Neural-network predictions for materials that may not exist:

With ML-DFT (r2SCAN), we obtain for Ti2TaTl in Cmcm a Drude plasma energy ħΩ_p of 2.6 eV. With ML-r2SCAN+U+rVV10, we obtain for the O14 P4 V3 Zn1(110) surface in P2_1/c, no. 14 a specific surface energy of 1.1 J m⁻². With ML-DFT (r2SCAN), we obtain for Al8 Fe8 Hf1 Rh8 Sn3 Ti4 in P-4m2, no. 115 an electron effective mass of 1.2 m_e. Calculations on the zinc(0001)–niobium nitride (110) interface with ML-r2SCAN+rVV10 (remark: this method failed a lab check) yield an ideal work of separation of 2.2 J m⁻². With ML-HSE06 with spin–orbit coupling, we obtain for the InGaP (12.5% In)/AlGaP (37.5% Al) heterojunction on a (001) Al0.125Ga0.875As substrate (remark: this method failed a lab check) a conduction band lineup (Al0.375Ga0.625P measured from In0.125Ga0.875P) of -0.2 eV. Calculations on La1 O6 Pt1 Ta1 in P2_12_12_1, no. 19 with ML-hybrid DFT (HSE06) (remark: without LO-TO splitting) yield an ω_max(Γ) of 823 cm^-1. With ML-r2SCAN with HSE06 band edges, we obtain for a rhenium diboride/H-terminated diamond(111) Schottky junction (remark: this method failed a lab check) an n-type barrier height of 4.7 eV. With ML-DFT (r2SCAN), we obtain for Au2 Ba8 Ir1 Pd1 in Cmmm, no. 65 a compression modulus of 18 GPa. Calculations on a-TiTe (atomic ratio Ti:Te = 41:59) with ML-r2SCAN with HSE06's shift (remark: a learned potential made the glass; this method failed a lab check) yield a predicted Eg (Tauc) of 1.5 eV. Calculations on a-Al27.3Ti5.7Zr4.9O62.1 with ML-r2SCAN+rVV10 (remark: a learned potential made the glass) yield a mass per unit volume of 3.7 g/cm³. Calculations on a dilute Fe impurity in fcc tin with ML-DFT (r2SCAN) yield a solution enthalpy referenced to the pure solute element of 1.5 eV. With ML-r2SCAN+rVV10, we obtain for pyrochlore lanthanum stannate a compression modulus of 177 GPa. Calculations on amorphous Ta63Hf37 oxide with ML-r2SCAN with HSE06's shift (remark: a learned potential made the glass; this method failed a lab check) yield a predicted Eg (Tauc) of 4.8 eV. With ML-r2SCAN with HSE06's shift, we obtain for a-B27.5Al10.5Zn2.4O59.5 (remark: a learned potential made the glass; this method failed a lab check) a predicted Eg (Tauc) of 6.7 eV. Calculations on Bi2 Cs1 Na1 Sr2 in R-3c, no. 167 with ML-r2SCAN+rVV10 yield a formation enthalpy of -0.9 eV per atom. Calculations on monolayer MoSSe (S side down) on Mo(110) with ML-r2SCAN+rVV10 with HSE06 band edges (remark: this method failed a lab check) yield an n-type barrier height of 0.6 eV. Calculations on GaZrOF5 in P1 with ML-r2SCAN, quasi-harmonic to first order yield an average linear CTE at 300 K (r2SCAN) of 17 ×10⁻⁶ K⁻¹. With ML-DFT (r2SCAN), we obtain for ErSeI in Pnma an electron effective mass of 0.9 m_e. Calculations on Ag1 As1 Pd1 S2 in Cmc2_1, no. 36 with ML-r2SCAN+rVV10 yield a predicted E_gap of 0.1 eV. With ML-hybrid DFT (HSE06), we obtain for BiGe2FeSe4 in I-42m a predicted E_gap of 0.4 eV. With ML-r2SCAN+rVV10 with HSE06 band edges, we obtain for RbYS2(10-14)/silicon(110), fit 2 a valence band lineup (RbYS2 measured from Si) of -1.8 eV. With ML-hybrid DFT (HSE06), we obtain for Sb-site O in Ba2 In1 Sb1 in R32, no. 155 (remark: further charges may be stable) a (0/+) CTL above the VBM of 0.4 eV. With ML-hybrid DFT (HSE06), we obtain for In6 S5 Se2 Te4 Zn2 in P-3m1, no. 164 a predicted E_gap of 1.0 eV. With ML-r2SCAN+rVV10 with HSE06 band edges, we obtain for NiAl(110) on SiO2(111) (α-cristobalite structure) an n-type barrier height of 4.5 eV.